Read every value below as a machine-learned estimate of what the stated method would give, not as a calculation or measurement. Some random noise has been added.

Evaluating the neutral complex binding energy for a pair of adjacent defects in rutile SnO2 comprising the Ga-on-Sn substitution and one N atom in an interstitial position with surrogate HSE06 gives 1.1 eV.
We consider a single Ta atom replacing Mo in the first coordination shell of Mg at a site normally held by Mo in monolayer MoSe2, for which the surrogate HSE06 neutral-pair binding energy (positive when the pair is more stable than its separate neutral parts) is 0.9 eV.
Turning to tetragonal SrTiO3 containing the Mo interstitial and Br substituting for O as nearest neighbours, the surrogate HSE06 complex binding energy (sum of the two neutral formation energies minus that of the neutral pair) amounts to 0.3 eV.
Modelling the Mo_i defect trapped at the V_P defect in zinc-blende InP (remark: all defects neutral) with surrogate HSE06, one finds that the defect-defect binding energy is 2.1 eV.
The surrogate HSE06 number for the binding energy (separated minus paired, all defects neutral) of the first-neighbour pair formed by an interstitial Cu atom and O occupying one As site in AlAs (F-43m) is 0.4 eV.
What does surrogate HSE06 give for the neutral-pair binding energy (positive when the pair is more stable than its separate neutral parts) of a complex of interstitial W and the Sc interstitial at nearest-neighbour separation in rutile SnO2? -0.6 eV.
The surrogate HSE06 number for the pair binding strength (energy by which the neutral pair lies below its separate neutral constituents) of Na occupying one Ga site and an interstitial Cu atom in adjacent positions in the zinc-blende GaAs lattice is 1.8 eV.
Our surrogate HSE06 estimate of the pair binding energy (neutral charge states, negative if unbound) for the nearest-neighbour configuration of a single Li atom replacing Zr and an empty O lattice site in zircon, ZrSiO4 is about 7.1 eV.
With exchange and correlation described by surrogate HSE06, the binding energy (neutral pair relative to its separate neutral parts, positive if bound) for a pair of adjacent defects in GaAs (F-43m) comprising one B atom in place of a host Ga atom and an interstitial Ag atom is -0.09 eV.
For a defect pair in β-Ga2O3 with Br substituting for O next to the V_O defect, the neutral-pair binding energy (positive when the pair is more stable than its separate neutral parts) expected from surrogate HSE06 is -0.8 eV.
According to surrogate HSE06, the pair binding energy (neutral charge states, negative if unbound) for Fe at an interstitial site paired with one Na atom in an interstitial position at nearest-neighbour distance in GeO2 (P42/mnm) equals 0.83 eV.
With surrogate HSE06, the neutral-state binding energy for an interstitial Ta atom directly beside Si at a site normally held by Ti in anatase TiO2 is about 0.95 eV.
The short answer is that the surrogate HSE06 binding energy for the first-neighbour pair formed by substitutional vanadium on the Ce site and substitutional Sn on the Ce site in CeO2 (remark: all defects neutral) is 1.1 eV.
In the case of a single Cr interstitial as a nearest neighbour of Pt occupying one Ca site in fluorite CaF2, the binding energy (cost of moving the two defects far apart, all species neutral) from surrogate HSE06 is 3.4 eV.
Question: For the defect formed when an empty N lattice site captures a single Mo interstitial in wurtzite AlN, what is the neutral complex binding energy in surrogate HSE06? Answer: 4.0 eV.
This section concerns the nearest-neighbour pair of one O atom in place of a host N atom and interstitial Cu in GaN, whose binding energy (separated minus paired, all defects neutral) in surrogate HSE06 is about 0.4 eV.
